## Hg0.25Mg0.75S0.6875Te0.3125/In0.25Al0.75As0.1875P0.8125 on AlAs0.6875Sb0.3125(001)
ML-HSE06+SOC results
remark: this method failed a lab check
VBO (first layer relative to the second layer): -0.24 eV

## Al0.5625Ga0.4375N/Mg0.375Zn0.625O on Al0.0625Ga0.9375N(0001)
ML-HSE06+SOC results
remark: this method failed a lab check
VBO (first layer relative to the second layer): -0.09 eV